Properties predicted by machine learning for known or invented materials (not calculations):

## a-GeSiTe (atomic ratio Ge:Si:Te = 11:16:73)
ML-r²SCAN+D3 results
remark: a learned potential made the glass
formation energy per atom (ΔEf): 0.1 eV atom⁻¹